Approximate values: calculated results with some random noise added.

Next is the junction between GaAs and Ge0.96875Sn0.03125 (substrate: GaAs(110)) (remark: this method failed a lab check: barrier for electrons), where approximate HSE06+SOC puts the conduction band offset ΔEc (positive if lower in GaAs) at about -0.29 eV.
For reference, the approximate r2SCAN+rVV10 with HSE06 band edges conduction band offset ΔEc (positive if lower in MoSeTe) for a vertical WTeS/MoSeTe heterostructure of monolayers is -1.01 eV.
Modelling diffusion of silicon-site selenium via silicon vacancies in Si (1+ charge state, unpaired electrons: 1) (remark: The lowest form's or the saddle's largest moves, in the smaller cell and then in HSE06, add up to over 0.8 Å, so HSE06's value is less sure) with approximate HSE06, one finds that the max. ETS over solute jumps is 1.89 eV.
Using approximate HSE06, we find that the migration barrier along [0 0 1] for diffusion of interstitial aluminum in α-quartz SiO2 (3+ charge state) is about 0.42 eV.
